All results below come from a machine-learned surrogate that estimates what the named method would give; none is a calculation or measurement. Some random noise has been added.

At the ML-r2SCAN level, the interfacial segregation energy for the Cl interstitial in the interfacial region of PtGe (MnP type)/Si (100) (remark: an idealized interface) is -1.4 eV.
ML-r2SCAN | the Nb_i defect where Pb meets Ge (100) (remark: an idealized interface) | minimum segregation energy (interface minus semiconductor interior, at the most favourable site) | -1.7 eV
With exchange and correlation described by ML-HSE06, the pair binding energy (neutral defects, positive = bound) for the Hf interstitial paired with Zr at the Ga position in GaAs is about 1.4 eV.
The ML-r2SCAN data give the segregation energy (energy change on moving the dopant from inside the semiconductor to its most stable interface site) for substitutional Bi sitting between the V2C film and the Si (100) surface (remark: an idealized interface) as -1.6 eV.
Within the ML-r2SCAN approximation, the bulk-to-interface segregation energy for the F_i defect at the WNi4 (relaxed from COD 1523560)/Si (111) interface (remark: an idealized interface) takes the value -1.04 eV.
Modelling Co on Zr's site next to Na on Zr's site in monoclinic ZrO2 (P21/c) with ML-HSE06, one finds that the E<sub>bind</sub> for neutral defects (positive if bound) is 0.0 eV.
We consider the Zr–vacancy complex (Zr_i–V_Sb) in gallium antimonide-I, for which the ML-HSE06 pair binding energy (neutral defects, positive if bound) is 1.7 eV.
The ML-r2SCAN data give the best-site segregation energy for Bi substituting for Ge at the V3Pd/Ge (110) interface (remark: an idealized interface) as -1.1 eV.
Modelling an interstitial manganese atom complexed with an interstitial scandium atom in zinc-blende Si0.5Ge0.5 (ordered alloy) with ML-HSE06, one finds that the binding energy E_b (> 0 is attractive) for neutral defects is 1.23 eV.
What does ML-HSE06 give for the binding energy of the complex (neutral defects, positive means attraction) of the V$_{\mathrm{In}}$-Cr$_{\mathrm{In}}$ associate in CuAu-type InGaAs$_2$ (an ordered alloy)? 0.6 eV.
The ML-r2SCAN functional places the segregation energy per dopant atom for interstitial vanadium at the plane of contact between Ni2B and Si (111) (remark: an idealized interface) at -2.1 eV.
The ML-r2SCAN+rVV10 data give the impurity-modified work of separation for NiAl (110) bonded to Co2Si-type Ni2Si (210) with 0.45 ML of Cl in between (remark: this method has passed no lab check, and failed one on pairs that react) as 0.5 J/m^2.
For a Sr–Zr defect pair (Sr(W)–Zr(W)) in 2H-WSe2 (P6_3/mmc, #194), ML-HSE06 gives the binding energy (neutral pair from neutral constituents, positive = bound) as 0.38 eV.
The ML-r2SCAN functional places the work of separation after relaxation for Cu (001) in contact with W5Si3-type W5Si3 (101) across an interface containing Cl at a dose of 7.7e14 cm^-2 (remark: not checked against measurements) at 0.90 J/m^2.
The ML-r2SCAN data give the dopant segregation energy (best interface site relative to the semiconductor interior, negative if the interface is preferred) for W at an interstitial site sitting between the IrSi film and the Si (110) surface (remark: an idealized interface) as -1.2 eV.
